Output of a DFT surrogate for real and hypothetical materials (not first-principles results).

We ran ML-r2SCAN with hybrid band edges on GaN with an a-Al0.5Ga0.5O0.33N0.78 overlayer (remark: a learned potential made the glass; this method failed a lab check) and found that its electron barrier is 0.68 eV. We ran ML-r2SCAN with hybrid band edges on GaN with an a-Mg0.9Al0.1O1.05 overlayer (remark: a learned potential made the glass; this method failed a lab check) and found that its electron barrier is 1.08 eV. When monolayer MoTe2 with an a-Ta0.7Zr0.3O2.35 overlayer is calculated with ML-r2SCAN with hybrid band edges (remark: a learned potential made the glass; this method failed a lab check), the electron barrier is 0.66 eV. We ran ML-r2SCAN with hybrid band edges, after melting in r2SCAN on InGaAs2 with an a-Sr0.6Ti0.4O1.4 overlayer (remark: this method failed a lab check) and found that its electron barrier is 2.65 eV. When InGaAs2 with an a-Y0.8Ho0.2O1.5 overlayer is calculated with ML-r2SCAN with hybrid band edges (remark: a learned potential made the glass; this method failed a lab check; 4f levels left out), the electron barrier is 2.52 eV. We ran ML-r2SCAN with hybrid band edges on amorphous Ti0.7Sn0.3O2 on 4H-SiC (remark: a learned potential made the glass; this method failed a lab check) and found that its electron barrier is -0.36 eV. We ran ML-r2SCAN with hybrid band edges on GaN with an a-Lu0.6P0.4O1.9 overlayer (remark: a learned potential made the glass; this method failed a lab check) and found that its electron barrier is 3.14 eV. When amorphous Ti0.8Y0.2O1.9 on Si is calculated with ML-r2SCAN with hybrid band edges (remark: a learned potential made the glass; this method failed a lab check), the electron barrier is 0.26 eV.